YOF (P4/nmm, no. 129) by ML-r2SCAN → high-frequency edge of the phonon DOS 641 cm-1
K2CeSb2S6 (C2/m, no. 12) by ML-r2SCAN → band gap Eg neglecting spin-orbit coupling (r2SCAN) 0.67 eV
Lu2HgO4 (C2/m) by ML-r2SCAN+U → phonon contribution to the Helmholtz free energy (T = 100 K) 51.0 meV per atom
V3Zn6Cu2Bi3O20 (Pm, no. 6) by ML-r2SCAN shifted to the HSE06 gap → ideal PCE at 0.5 μm absorber thickness (direct transitions only) 0.6 %
BiAuO2 (Cmmm), at 300 K by ML-r2SCAN → heat-capacity-weighted anharmonic phonon linewidth as a percentage of frequency 3.31
V12CrAl5C6 (P-62m, no. 189) by ML-PBEsol → energy of the lowest non-ferromagnetic order relative to the ferromagnetic state -1 meV per magnetic atom
Ca2CoTaO6 (I4/mmm, no. 139) by ML-r2SCAN+U shifted to the HSE06 gap → constringence 18.2
Y2SnS4 (Cmcm, no. 63) by ML-r2SCAN + spin-orbit coupling → bandgap (r2SCAN, SOC included) 1.29 eV